Estimates, from a fitted model

Columns: ML-estimated indentation hardness [GPa]; ML-estimated heat of formation [eV per atom]; ML-estimated volume per atom [Å³ per atom]; ML-estimated thermal conductivity [W/(m K)]; ML-estimated melting point [kelvin]
HfGeTiVZr: 7.9 -0.54 18.01 13.0 1830
NaSmEuSe3: 1.74 -2.03 27.6 1.48 1544
Ti2Al0.91Sn0.09C: 5.1 -0.74 13.96 35.9 2207
AlSe: 1.82 -0.98 24.3 14.3 1375
C3GaTa4: 5.9 -0.66 12.55 21.1 2720
N2Nb5Si (I4/mcm, no. 140): 14.9 -0.93 13.61 16.8 2507
Cr0.8Nb0.2C: 22.3 -0.22 9.12 20.8 2467
Al2B3: 11.9 -0.11 9.50 175 1609
SmSi2Ag0.05Au1.95: 3.87 -0.57 18.41 27.4 1563
HfBi: 2.38 -0.44 24.6 9.5 1672
Er3Hg2F13: 2.42 -3.39 12.71 1.40 1022
RbSe: 0.65 -1.09 39.7 0.84 883
TbTl9O6 (I4/mcm): 1.57 -1.09 21.4 0.85 906
Lu0.8Yb0.2F3: 4.41 -4.29 12.49 2.47 1486
Ti0.05Ta0.95C: 23.6 -0.75 10.98 44.1 3922
Ca2YbPb2: 1.27 -0.66 31.3 8.6 1327
Co1.3Cr0.7FeGe: 6.6 -0.21 11.78 8.4 1432
Ag12Sb4S13: 1.13 -0.21 22.1 0.322 766
AlB6Mo4: 17.1 -0.49 9.75 32.1 2358
ordered Al0.5In0.5: 0.65 0.02 21.5 123 584
Co3Pd: 1.97 -0.03 12.14 91 1588
Lu0.06Zr0.94O1.926: 11.3 -3.82 11.51 4.35 2606
GdInNi: 3.41 -0.53 20.4 12.2 1410
Bi2.92Pb0.02Te1.01O1.384Se0.346S0.32: 1.34 -0.62 24.8 0.480 928